Machine-learning estimates, not calculations

Pm-3m LuMg(110) on Immm K2PtS2(001)
functional: surrogate r2SCAN+rVV10
remark: this method failed a lab check: work of separation
work of separation (WoS): 0.68 J m-2

trigonal magnesium iodide (0001) covered by orthorhombic platinum monogermanide (001)
functional: surrogate r2SCAN+rVV10
remark: this method failed a lab check: work of separation
work of separation (WoS): 0.24 J m-2

O-terminated delafossite-structured PdCoO2(0001) covered by cerium(111)
functional: surrogate r2SCAN+rVV10
remark: this method has passed no lab check, and failed one on pairs that react
interfacial cleavage energy: 5.19 J m-2

Pm-3m TaIr3(111) on I4/m Ti5Se4(100)
functional: surrogate r2SCAN+rVV10
work of separation (WoS): 2.72 J m-2

L12 NbRh3(110) covered by cubic iridium(110)
functional: surrogate r2SCAN+rVV10
work of separation (WoS): 7.12 J m-2

face-centered cubic gold(100) covered by orthorhombic chrome carbide (100)
functional: surrogate r2SCAN+rVV10
work of separation (WoS): 3.31 J m-2

monoclinic zirconium trisulfide (001) covered by body-centered cubic lithium(100)
functional: surrogate r2SCAN+rVV10
remark: this method failed a lab check: work of separation
work of separation (WoS): 2.11 J m-2

β-YF3-structured yttrium fluoride (111) covered by tin(100)
functional: surrogate r2SCAN+rVV10
remark: this method failed a lab check: a work of adhesion's change between two substrates
interfacial cleavage energy: 0.34 J m-2

P42/mnm ZnF2(100) on Fm-3m GeTe(100)
functional: surrogate r2SCAN+rVV10
work of separation (WoS): 0.31 J m-2

P4/mbm Hf3Ge2(100) on Fm-3m BaS(100)
functional: surrogate r2SCAN+rVV10
remark: this method failed a lab check: work of separation
work of separation (WoS): 1.1 J m-2

tetragonal Ta3B2(100) covered by tetragonal CoGa3(100)
functional: surrogate r2SCAN+rVV10
work of separation (WoS): 4.74 J m-2

Pm-3m NdCd(110) on Pnnm RuAs2(010)
functional: surrogate r2SCAN+rVV10
remark: this method failed a lab check: work of separation
work of separation (WoS): 2.25 J m-2

tetragonal Mo5Ge3(101) covered by face-centered cubic silver(111)
functional: surrogate r2SCAN+rVV10
work of separation (WoS): 2.31 J m-2

tetragonal diplatinum silicide (112) covered by CsCl-type YbPd(110)
functional: surrogate r2SCAN+rVV10
work of separation (WoS): 2.93 J m-2

hexagonal titanium diboride (0001) covered by tetragonal TaMoN(001)
functional: surrogate r2SCAN+rVV10
work of separation (WoS): 3.9 J m-2

orthorhombic zinc orthostannate (101) [spinel (111)] covered by rhombohedral CaSnF6(01-12)
functional: surrogate r2SCAN+rVV10
work of separation (WoS): 0.64 J m-2

cubic lanthanum tristannide (100) covered by hexagonal copper(II) sulfide (0001)
functional: surrogate r2SCAN+rVV10
work of separation (WoS): 2.01 J m-2

titanium dioxide (001) (brookite type) covered by cerium(001)
functional: surrogate r2SCAN+rVV10
remark: this method failed a lab check: a work of adhesion's change between two substrates
interfacial cleavage energy: 2.38 J m-2

cubic perovskite strontium manganite (111) covered by trigonal MgBe2N2(0001)
functional: surrogate r2SCAN+rVV10
work of separation (WoS): 1.25 J m-2

orthorhombic tetraindium triselenide (010) covered by D03 triiron silicide (100)
functional: surrogate r2SCAN+rVV10
remark: this method failed a lab check: work of separation
work of separation (WoS): 1.62 J m-2

P63/mmc Ti2AlC(0001) on P63/mmc Lu(0001)
functional: surrogate r2SCAN+rVV10
work of separation (WoS): 3.32 J m-2

cubic sodium fluoride (100) covered by B1 sodium iodide (100)
functional: surrogate r2SCAN+rVV10
work of separation (WoS): 0.29 J m-2

cubic SnF3(111) covered by rhombohedral RbErO2(0001)
functional: surrogate r2SCAN+rVV10
work of separation (WoS): 0.82 J m-2

monoclinic Pt3Si(11-1) covered by tetragonal molybdenum disilicide (101)
functional: surrogate r2SCAN+rVV10
work of separation (WoS): 3.79 J m-2

orthorhombic Ag2GeS3(010) covered by trigonal Co2AlSi2(0001)
functional: surrogate r2SCAN+rVV10
remark: this method failed a lab check: work of separation
work of separation (WoS): 1.36 J m-2

orthorhombic distrontium germanide (100) covered by β-Ta2N(10-10)
functional: surrogate r2SCAN+rVV10
remark: this method failed a lab check: work of separation
work of separation (WoS): 1.74 J m-2

delafossite PtCoO2(01-12) covered by body-centered cubic molybdenum(110)
functional: surrogate r2SCAN+rVV10
work of separation (WoS): 3.99 J m-2

CuAu-I-type platinum manganese (110) covered by hexagonal YGa2(10-11)
functional: surrogate r2SCAN+rVV10
work of separation (WoS): 3.18 J m-2

rhombohedral boron subphosphide (01-12) covered by scheelite-type calcium tungstate (101)
functional: surrogate r2SCAN+rVV10
work of separation (WoS): 1.05 J m-2

lithium metasilicate-structured lithium metasilicate (100) covered by tin(100)
functional: surrogate r2SCAN+rVV10
remark: this method failed a lab check: a work of adhesion's change between two substrates
interfacial cleavage energy: 0.3 J m-2

orthorhombic zinc silicon nitride (100) covered by wurtzite-stannite Cu2MgSiS4(110)
functional: surrogate r2SCAN+rVV10
work of separation (WoS): 0.79 J m-2

orthorhombic molybdenum digermanide (001) covered by tetragonal pentamolybdenum trisilicide (101)
functional: surrogate r2SCAN+rVV10
work of separation (WoS): 3.76 J m-2